# A fitted model's guesses for real and hypothetical materials

When the (201) face of FeCrO$_{3}$ [C2/c] is calculated with ML-r²SCAN+U, the surface energy σ is 1.5 J/m^2. When the (011) face of CsMgP [Pnma] is calculated with ML-r²SCAN+U, the surface energy σ is 0.3 J/m^2. We ran ML-RPBE on the (11$\bar{1}$) face of AgSn$_{2}$As$_{3}$ [Cc] and found that its surface energy σ is 0.3 J/m^2. We ran ML-DFT (r2SCAN) on the (201) surface of Hg2SiO4 [Pnma] and found that its surface energy σ is 0.5 J/m^2. When the (10$\bar{1}$) face of La$_{6}$Ir$_{3}$Rh [P2$_{1}$/m] is calculated with ML-DFT (r2SCAN), the surface energy σ is 0.7 J/m^2. We ran ML-r²SCAN+D4 on the (10$\bar{1}$) face of Tl$_{2}$Te$_{5}$ [C2/m] and found that its surface energy σ is 0.2 J/m^2. When the (112) face of NbSn [P4/mmm] is calculated with ML-r²SCAN+rVV10, the surface energy σ is 1.3 J/m^2. We ran ML-r²SCAN+rVV10 on the (10$\bar{1}$1) face of SrTl$_{2}$SiAs$_{2}$Se$_{6}$ [R$\bar{3}$] and found that its surface energy σ is 0.3 J/m^2. We ran ML-DFT (r2SCAN) on the (102) face of silver gallium selenide [I$\bar{4}$2d] and found that its surface energy σ is 0.4 J/m^2. We ran ML-DFT (r2SCAN) on the (101) surface of Hg3Ge5Au6Se5S11 [F222] and found that its surface energy σ is 0.3 J/m^2. We ran ML-DFT (r2SCAN) on the (230) face of AgFe$_{2}$AlSe$_{4}$ [Pmn2$_{1}$] and found that its surface energy σ is 0.4 J/m^2. We ran ML-r²SCAN+rVV10 on the (301) face of TiRu$_{2}$ [I4/mmm] and found that its surface energy σ is 2.8 J/m^2.